Surrogate-model predictions

Compound  Theory  Remark  Result
Cmcm SrSn(010) on Pm-3m K3AuO(110)  surrogate r²SCAN+rVV10  this method failed a lab check: work of separation  work of separation per unit area 0.71 J/m^2
Yb3Si5(10-11) [P-62m] covered by V3Sb(110) [Pm-3n]  surrogate r²SCAN+rVV10  -  work of separation per unit area 4.26 J/m^2
R-3 La4Ti3O12(01-12) on R-3m MgB9N(0001)  surrogate r²SCAN+rVV10  -  work of separation per unit area 1.95 J/m^2
LaYO3(001) [Pnma] covered by BaCeO3(001) [Pnma]  surrogate r²SCAN+rVV10  -  work of separation per unit area 2.44 J/m^2
R-3c Ni3C(01-12) on Pnnm FeP2(001)  surrogate r²SCAN+rVV10  this method failed a lab check: work of separation  work of separation per unit area 3.82 J/m^2
P63/mmc Ti2GaC(0001) on P4/mmm CoPt(001)  surrogate r²SCAN+rVV10  -  work of separation per unit area 5.52 J/m^2
Dy(0001) [P63/mmc] covered by Nb3Ge(111) [Pm-3n]  surrogate r²SCAN+rVV10  -  work of separation per unit area 3.15 J/m^2
NiSi(111) [Pnma] covered by NbGa3(101) [I4/mmm]  surrogate r²SCAN+rVV10  -  work of separation per unit area 3.08 J/m^2
CdAs2O6(10-10) [P-31m] covered by HfO2(001) [P42/nmc]  surrogate r²SCAN+rVV10  -  work of separation per unit area 1.47 J/m^2
Be(0001) on a B-terminated ScB2(11−21) (aluminium diboride structure) substrate  surrogate r²SCAN+rVV10  this method has passed no lab check, and failed one on pairs that react  interface separation energy 3.71 J/m^2
Pd4S(001) [P-421c] covered by Ti2AlC(0001) [P63/mmc]  surrogate r²SCAN+rVV10  -  work of separation per unit area 5.21 J/m^2
Ir(111) on a Zr-terminated ZrB2(0001) (aluminium diboride structure) substrate  surrogate r²SCAN+rVV10  this method has passed no lab check, and failed one on pairs that react  interface separation energy 5.92 J/m^2
AlGa3N4(010) [Cm] [wurtzite (11-20)] covered by V3B2(100) [P4/mbm]  surrogate r²SCAN+rVV10  this method failed a lab check: work of separation  work of separation per unit area 3.13 J/m^2
CaF2(110) [Fm-3m] covered by SrMg(100) [Pm-3m]  surrogate r²SCAN+rVV10  this method failed a lab check: work of separation  work of separation per unit area 0.67 J/m^2
PbTiO3(100) [Pm-3m] covered by NaInS2(10-14) [R-3m]  surrogate r²SCAN+rVV10  -  work of separation per unit area 1.21 J/m^2
TaN(100) [Fm-3m] covered by FePt(001) [P4/mmm]  surrogate r²SCAN+rVV10  -  work of separation per unit area 3.39 J/m^2
Pt(111) on TiN(110) (rock salt structure)  surrogate r²SCAN+rVV10  this method has passed no lab check, and failed one on pairs that react  interface separation energy 4.02 J/m^2
Pbcn MgNb2O6(100) on Pnna SnWO4(010)  surrogate r²SCAN+rVV10  -  work of separation per unit area 1.58 J/m^2
Ca2AsI(10-14) [R-3m] covered by NbN(10-10) [P-6m2]  surrogate r²SCAN+rVV10  this method failed a lab check: work of separation  work of separation per unit area 0.92 J/m^2
Cd(10-11) [P63/mmc] covered by NbAs(001) [I41md]  surrogate r²SCAN+rVV10  -  work of separation per unit area 2.9 J/m^2
RuO2(100) [P42/mnm] covered by Pd2B(010) [Pnnm]  surrogate r²SCAN+rVV10  -  work of separation per unit area 3.52 J/m^2
Sb(0001) on a TiAl-terminated Ti3AlC(001) (antiperovskite structure) substrate  surrogate r²SCAN+rVV10  this method has passed no lab check, and failed one on pairs that react  interface separation energy 1.27 J/m^2
Pm-3m Sc3InN(110) on P3121 GeO2(10-10)  surrogate r²SCAN+rVV10  this method failed a lab check: work of separation  work of separation per unit area 3.98 J/m^2
Ag(001) on a Ti-terminated Ti2SnC(0001) (211 MAX structure) substrate  surrogate r²SCAN+rVV10  this method has passed no lab check, and failed one on pairs that react  interface separation energy 3.38 J/m^2